crystal  symmetry  case  theory  remark  result
Ti2CCl2 contact to Sb2Te3 monolayer  -  -  ML-r2SCAN+rVV10  -  unrelaxed work of separation W_sep 0.22 J m⁻²
Cr-Zn compound CrZn4  I4/m, #87  V_{Zn}[0] center, zinc chemical potential at its upper limit  ML-r2SCAN  -  defect formation energy 0.66 eV
Ga18Sb53S29 glass  -  -  an ML model of a learned potential  -  ρ 5.11 g cm⁻³
Fe-Pd-Ir compound Fe6PdIr2  I4/mmm, #139  (001) slab  ML-r2SCAN  -  WF 4.38 eV
AlHfLa2Si2As3P6(001)  P-1, #2  from the bulk band edges  ML-r2SCAN  -  ionisation energy 5.30 eV
Ga4Ni3Te2PtO15  C2/m, #12  -  ML-r2SCAN+U  -  B0 147 GPa
Co-Ni compound Co3Ni  Pm-3n, #223  Co interstitial migration, path: the easiest  ML-r2SCAN on a learned potential's paths  -  activation barrier for hopping 0.31 eV
P42/nmc HfO2(100)/F-43m AlAs(110) heterojunction  -  -  ML-r2SCAN+rVV10 with HSE06 band edges  -  VBO (HfO2 − AlAs) -3.81 eV
Ga7Se10 (gallium selenide)  C2, #5  -  ML-r2SCAN+rVV10  -  hole effective mass mp* 2.74 m₀
amorphous Mg71Ti19Si10 oxide  -  -  ML-r2SCAN  a learned potential made the glass  ΔE_form -2.93 eV atom⁻¹
Fd-3m ZnGa2O4(100) covered by I4/mmm MoSi2(101)  -  -  ML-r2SCAN+rVV10 with HSE06 band edges  this method failed a lab check  n-type Schottky barrier 0.54 eV
Ag2CdMg3Ga2S8  P1  -  ML-r2SCAN  -  electron band mass 0.255 m₀